Rough figures, taken from calculations and perturbed at random

According to approximate r2SCAN, the N_O-V_O pair with charge +1 in rutile SnO2 has a migration barrier (along [0 0 1]) of 2.44 eV.

At the approximate HSE06 level, Ge on the Al site beside Ca replacing an Al atom in wurtzite AlN shows a transition level below conduction band (+2/+1) of 5.75 eV.

According to approximate HSE06, W occupying one Hf site and La occupying one Hf site side by side in m-HfO2 (remark: some electrons of La_Hf–W_Hf(-4) may be the host's own; some electrons of W_Hf(-3) may be the host's own) has a defect-pair binding energy for La_Hf(-1) + W_Hf(-3) → La_Hf–W_Hf(-4) of 0.59 eV.

According to approximate HSE06, N on O's site next to a vacancy of Ga in β-Ga2O3 (remark: N_O–v_Ga can rearrange into a lower defect; v_Ga(+2) can rearrange into a lower defect; the host may rearrange around v_Ga(+2); v_Ga can rearrange into a lower defect) has a complex binding energy with E_F at the host's own trapped hole's level of 6.16 eV.

At the approximate r2SCAN level, migration of interstitial silver in BN (space group P63/mmc) (hexagonal, charge +1) shows a kinetic barrier to long-range diffusion (within the (0 0 1) plane) of 0.13 eV.

At the approximate HSE06 level, In in interstitial configuration [+1] in germanium shows an energy barrier for diffusion (excluding formation) (in all three dimensions) of 1.27 eV.

At the approximate HSE06 level, the C_N-P_N complex in wurtzite GaN (space group P63mc) shows a binding energy of the -1 complex of -0.32 eV.

At the approximate HSE06 level, Sr substituting for Zr beside Mg at a Zr site in monoclinic ZrO2 shows a stabilization energy of the pair in Mg_Zr(-2) + Sr_Zr(-2) → Mg_Zr–Sr_Zr(-4) of -0.56 eV.